Approximate values from a learned model (not simulated directly).

Calculations on the lanthanum gallate (120)/titanium(0001) interface with ML-r2SCAN+rVV10 with HSE06 band edges yield a Schottky barrier height for electrons of 1.59 eV.
Calculations on the aluminum nitride (11−20)/rhodium(111) interface with ML-r2SCAN+rVV10 with HSE06 band edges yield a Schottky barrier height for electrons of 3.30 eV.
With ML-r2SCAN+rVV10 with HSE06 band edges, we obtain for the calcium tungstate (001)/nickel(111) interface a Schottky barrier height for electrons of 1.36 eV.
Calculations on the tungsten trioxide (−101)/Pt3Sn(111) interface with ML-r2SCAN+rVV10 with HSE06 band edges yield a Schottky barrier height for electrons of 0.09 eV.
With ML-r2SCAN+rVV10 with HSE06 band edges, we obtain for the tungsten trioxide (−101)/gold(111) interface a Schottky barrier height for electrons of 0.15 eV.
Calculations on the lithium fluoride (001)/osmium(0001) interface with ML-r2SCAN+rVV10 with HSE06 band edges yield a Schottky barrier height for electrons of 6.63 eV.
With ML-r2SCAN+rVV10 with HSE06 band edges, we obtain for the sodium chloride (110)/hafnium(0001) interface a Schottky barrier height for electrons of 1.52 eV.
With ML-r2SCAN+rVV10 with HSE06 band edges, we obtain for the scandium disilicate (110)/tungsten(110) interface a Schottky barrier height for electrons of 1.74 eV.